Machine-learning estimates, not calculations

{"formula": "YRh2 (110) (Fd-3m)/Ta2N (10-10) (P-31m) interface", "xc": "ML-r2SCAN+rVV10", "ideal work of separation (W_sep) [J m⁻²]": 3.97}